Estimates, from a fitted model

Columns: ML-estimated band gap [electron-volts]; ML-estimated bulk modulus K [GPa]; ML-estimated static dielectric constant
Cl14HgRb4Zr2 is 3.90 15 9.4
MoS0.6O1.4 is 1.74 150 13.9
Cs2SnI5.69Br0.31 is 1.27 10 8.5
ZnS0.9O0.1 [F-43m] is 3.20 80 8.7
Lu0.91VEr0.09O4 is 3.74 140 10.7
Ga3GeTl3S8 is 2.68 29 15.0
Ga0.9In0.1As0.059Sb0.941 is 0.61 56 16.2
SrTiSi2O7 is 4.35 110 10.5
Rb2SiB4O9 is 6.90 52 5.4
V4Ag15Br3O16 is 2.01 63 9.6
Na4SrN2 [I41/amd] is 1.24 41 12.1
Mg2As1.46V0.54O7 is 3.44 90 8.2
Sr3Mn2Cu2S2O5 is 1.24 90 17.7
Tl3NaSn3Se8 is 1.52 22 24.4
Cs3BaAg7Se6 is 1.25 33 12.0
LiAg5(PO4)2 is 2.72 75 9.5
Sm2MnZnO6 is 2.15 170 20.8
BaCu2Ge0.7Sn0.3Se4 is 1.73 47 11.9
Zn0.05Mn0.95Sb2Se4 [C2/m] is 0.54 29 39.7
Al0.32In0.68P is 2.14 76 11.4
Na2O6RuTe is 1.49 100 13.0
CsPbI0.44Cl2.56 is 2.58 18 23.8
Ba3Li4Ce3O11 is 3.47 90 18.8
Ba5Fe2In2IrClO13 is 1.26 110 17.1